tetragonal AgBr (silver bromide) (P4/nmm) / ML-r²SCAN+rVV10 / formation energy: -0.38 eV/atom
orthorhombic CsBrO₃ (Pmn2₁) / ML-HSE06 / electronic dielectric constant: 2.63
interface of β-(In₀.₁₂₅Ga₀.₈₇₅)₂O₃ with β-(Al₀.₆₂₅Ga₀.₃₇₅)₂O₃, (−201) orientation, at the in-plane lattice constant of β-AlGaO₃ / an ML model of a dielectric-dependent hybrid + SOC (remark: this method failed a lab check) / valence band offset of β-In₀.₂₅Ga₁.₇₅O₃ with respect to β-Al₁.₂₅Ga₀.₇₅O₃: 0.51 eV
a-Ge–Te–Se (49 at.% Ge, 24 at.% Te and 27 at.% Se) / ML-HSE06 (remark: a learned potential made the glass) / estimated electronic gap not counting tail states: 1.48 eV
amorphous Ni67Hf24B9 oxide / ML-r²SCAN with HSE06's shift (remark: a learned potential made the glass; this method failed a lab check) / estimated Tauc gap: 4.45 eV
Ni₂SiO₄ spinel, (110) facet / ML-r²SCAN / E_surf: 1.97 J/m^2
orthorhombic BeNiAl₄O₈ (beryllium nickel aluminum oxide) (Cmc2₁), (221) facet / ML-r²SCAN+U / ionization energy: 6.14 eV
orthorhombic Cd₄Ag₃Rh intermetallic (Cmmm) / ML-r²SCAN / formation energy: -0.07 eV/atom
monoclinic Sc₂WO₆ (scandium tungsten oxide) (P2/c) / ML-r²SCAN+U / mh: 4.8 m_e
CdIn3S4 (P3m1) / ML-r²SCAN+rVV10 / modulus of rigidity: 14.2 GPa
film of cubic ScPt₃(100) on rhombohedral KDyS₂(0001) / ML-r²SCAN+rVV10 (remark: this method failed a lab check) / work of separation: 0.48 J/m^2
monolayer WSe₂/PtTe interface / ML-r²SCAN+rVV10 / unrelaxed work of separation W_sep: 0.33 J/m^2
film of orthorhombic NiSi(111) on tetragonal TiAl₃(112) / ML-r²SCAN+rVV10 (remark: this method failed a lab check) / work of separation: 3.35 J/m^2
MnSe (P42/mbc), Se vacancy, in the growth that favours it most / ML-r²SCAN with HSE06 band edges (remark: further charges may be stable) / ΔHf (EF = E_VBM + Eg/2): 2.51 eV
monolayer HfS₂/VN(100) interface / ML-r²SCAN+rVV10 / unrelaxed work of separation W_sep: 0.75 J/m^2
rhombohedral Sc₄Ni₂RhGa intermetallic (R-3m) / ML-r²SCAN / estimated bandgap energy: 0.00 eV
Cd8Mg3O11 (R3m) / ML-r²SCAN / r2SCAN high-frequency relative permittivity: 5.06
Na2SrPb (P63/mmc), (10-10) surface / ML-r²SCAN / work function: 2.31 eV
hexagonal Hf₂SiC (P6₃/mmc) / ML-r²SCAN / intraband plasma energy at the r2SCAN level: 5.15 eV
tetragonal Ni₁₁P (nickel phosphide) (P4/nmm) / ML-r²SCAN / formation energy: -0.08 eV/atom
interface of GaAs₀.₀₆₂₅P₀.₈₁₂₅Sb₀.₁₂₅ with CdS, (001) orientation, at the in-plane lattice constant of GaAs₀.₇₅P₀.₂₅ / ML-HSE06 + SOC (remark: this method failed a lab check) / conduction band offset of CdS with respect to GaAs₀.₀₆₂₅P₀.₈₁₂₅Sb₀.₁₂₅: -0.84 eV
orthorhombic Al₂SiO₅ (Pnma), O interstitial / ML-r²SCAN with HSE06 band edges (remark: further charges may be stable) / transition level ε(0/+) measured from the VBM: 1.61 eV
cubic Nb₆Co₁₆Ga₇ intermetallic (Fm-3m), (110) facet / ML-r²SCAN / oxygen adsorption energy calculated with the r²SCAN functional: -2.30 eV
rhombohedral Y₂ScPd₃Au₁₂ intermetallic (R3m) / ML-r²SCAN / free-carrier plasma frequency: 3.79 eV